ML-DFT (r2SCAN) predicts that rhombohedral ZrZnLa2O6 (space group R-3, No. 148) has a κL (avg., isotopically pure, 300 K, r2SCAN-BTE) of 1.93 W/m-K.
ML-DFT (r2SCAN) gives monoclinic Be4Rb3Si3F23 (space group C2/m, No. 12) (at 300 K) a lattice thermal conductivity without isotope scattering of 0.90 W/m-K.
ML-DFT (r2SCAN) gives rhombohedral VCaBa3P2O11 (space group R-3m, No. 166) a κL (avg., isotopically pure, 300 K, r2SCAN-BTE) of 1.89 W/m-K.
ML-r2SCAN+U gives monoclinic MoCoMnSrO6 (space group C2/c, No. 15) (at 300 K) a lattice thermal conductivity without isotope scattering of 2.47 W/m-K.
ML-DFT (r2SCAN) predicts that monoclinic Lu2SrTe4 (space group P2/m, No. 10) has a κL (avg., isotopically pure, 300 K, r2SCAN-BTE) of 2.96 W/m-K.
ML-r2SCAN+U gives Cs4KNaCo2F12 (space group P-1) (at 300 K) a lattice thermal conductivity without isotope scattering of 0.73 W/m-K.
ML-DFT (r2SCAN) gives tetragonal AlIn2P3 (space group I-4m2, No. 119) (at 300 K) a lattice thermal conductivity without isotope scattering of 35 W/m-K.
ML-r2SCAN+rVV10 gives monoclinic Sc3YSe6 (space group P2_1/m, No. 11) (at 300 K) a lattice thermal conductivity without isotope scattering of 2.43 W/m-K.
ML-DFT (r2SCAN) gives monoclinic Al5ScTe3O18 (space group C2/m, No. 12) (temperature: 300) a κL (avg., isotopically pure, 300 K, r2SCAN-BTE) of 20.0 W/m-K.
ML-r2SCAN+rVV10 gives monoclinic AuKGeS3 (space group P2_1/c, No. 14) (at 300 K) a lattice thermal conductivity without isotope scattering of 0.71 W/m-K.
ML-r2SCAN+rVV10 gives orthorhombic Ge5Sb2Se11 (space group Ibam, No. 72) a κL (avg., isotopically pure, 300 K, r2SCAN-BTE) of 0.86 W/m-K.
ML-r2SCAN+rVV10 gives K2HgSiSe3S (space group Cm) a κL (avg., isotopically pure, 300 K, r2SCAN-BTE) of 0.54 W/m-K.
ML-DFT (r2SCAN) predicts that trigonal SnGeSiO6 (space group P312, No. 149) has a κL (avg., isotopically pure, 300 K, r2SCAN-BTE) of 27.2 W/m-K.
ML-DFT (r2SCAN) predicts that Na4TaNbRu2O8 (space group P-1) has a κL (avg., isotopically pure, 300 K, r2SCAN-BTE) of 7.4 W/m-K.
ML-r2SCAN+rVV10 predicts that monoclinic Cs2SiTeSe2 (space group C2/m, No. 12) (at 300 K) has a lattice thermal conductivity without isotope scattering of 0.36 W/m-K.
ML-r2SCAN+rVV10 gives tetragonal AlIn4LiSe8 (space group P-42m, No. 111) (temperature: 300) a κL (avg., isotopically pure, 300 K, r2SCAN-BTE) of 3.7 W/m-K.
ML-r2SCAN+rVV10 predicts that Cd4IBr6Cl (space group C2/c) has a κL (avg., isotopically pure, 300 K, r2SCAN-BTE) of 0.72 W/m-K.
ML-DFT (r2SCAN) gives GaVO4 (space group Cmcm) (at 300 K) a lattice thermal conductivity without isotope scattering of 13.2 W/m-K.
ML-DFT (r2SCAN) predicts that cubic Ti2ZnBaN4 (space group P2_13, No. 198) (at 300 K) has a lattice thermal conductivity without isotope scattering of 4.9 W/m-K.
ML-DFT (r2SCAN) predicts that monoclinic MgGeN2 (space group Cm, No. 8) (at 300 K) has a lattice thermal conductivity without isotope scattering of 73 W/m-K.
ML-DFT (r2SCAN) predicts that monoclinic GaCdAgS3 (space group Cm, No. 8) (at 300 K) has a lattice thermal conductivity without isotope scattering of 1.53 W/m-K.
ML-r2SCAN+rVV10 predicts that orthorhombic InLa3Te6 (space group Cmc2_1, No. 36) has a κL (avg., isotopically pure, 300 K, r2SCAN-BTE) of 1.47 W/m-K.
ML-DFT (r2SCAN) gives tetragonal SrAs2O6 (space group I4mm, No. 107) (at 300 K) a lattice thermal conductivity without isotope scattering of 5.3 W/m-K.
ML-r2SCAN+rVV10 predicts that tetragonal Au2MgGeS4 (space group P-42c, No. 112) has a κL (avg., isotopically pure, 300 K, r2SCAN-BTE) of 1.74 W/m-K.
ML-r2SCAN+rVV10 predicts that tetragonal KCsSe (space group P4/nmm, No. 129) has a κL (avg., isotopically pure, 300 K, r2SCAN-BTE) of 0.88 W/m-K.
ML-r2SCAN+U predicts that NbV2O6 (space group Pc) (at 300 K) has a lattice thermal conductivity without isotope scattering of 7.8 W/m-K.
ML-DFT (r2SCAN) predicts that orthorhombic SrLi2SiO4 (space group Ama2, No. 40) (at 300 K) has a lattice thermal conductivity without isotope scattering of 3.8 W/m-K.
ML-DFT (r2SCAN) gives trigonal Cd2AlSc2PS5 (space group P31m, No. 157) (temperature: 300) a κL (avg., isotopically pure, 300 K, r2SCAN-BTE) of 6.2 W/m-K.
ML-DFT (r2SCAN) predicts that monoclinic Sm2SrSi3O10 (space group P2_1/m, No. 11) (at 300 K) has a lattice thermal conductivity without isotope scattering of 2.65 W/m-K.
ML-DFT (r2SCAN) predicts that trigonal InSiP (space group P3m1, No. 156) (at 300 K) has a lattice thermal conductivity without isotope scattering of 35 W/m-K.
ML-r2SCAN+rVV10 predicts that rhombohedral InBi3Se6 (space group R3m, No. 160) (at 300 K) has a lattice thermal conductivity without isotope scattering of 1.07 W/m-K.
ML-DFT (r2SCAN) gives TcSi4P4 (space group P1) a κL (avg., isotopically pure, 300 K, r2SCAN-BTE) of 33 W/m-K.